These calculated values have been blurred a little, so none is exact.

[approximate r2SCAN meta-GGA] The binding energy for P_Si• + V_Ge′ ⇌ (P_Si-V_Ge)× (positive = bound) for the V_Ge–P_Si pair in zincblende SiGe (F4̄3m, ordered alloy) (remark: P_Si–v_Ge(0) can rearrange into a lower defect; P_Si(+1) can rearrange into a lower defect; v_Ge(-1) can rearrange into a lower defect) is about 1.09 eV.
The short answer is that the approximate HSE06 hybrid DFT binding energy for E_F at the VBM (positive = bound) for O on P's site next to Sn on In's site in zinc-blende InP (F-43m) is about -0.51 eV.
For the Ta_Sn–N_O pair in rutile tin(IV) oxide (P4₂/mnm), approximate HSE06 hybrid DFT gives the binding energy for N_O′ + Ta_Sn• ⇌ (N_O-Ta_Sn)× (positive = bound) as 1.03 eV.
If you need the binding energy for E_F at the VBM (positive = bound) for the V_O–V_O pair in cuprite (red copper oxide), approximate HSE06 hybrid DFT gives about 0.30 eV.
For the V_Sn–Nb_Sn pair in cassiterite (tin(IV) oxide) (remark: Nb_Sn–v_Sn can rearrange into a lower defect; v_Sn(-4) may not be converged; v_Sn can rearrange into a lower defect), the binding energy for Nb_Sn• + V_Sn′′′′ ⇌ (Nb_Sn-V_Sn)′′′ (positive = bound) at the approximate r2SCAN meta-GGA level of theory is 3.28 eV.
The approximate r2SCAN meta-GGA binding energy for S_P• + Zn_In′ ⇌ (S_P-Zn_In)× (positive = bound) for the Zn_In–S_P pair in cubic indium monophosphide (F4̄3m) is about 0.47 eV.
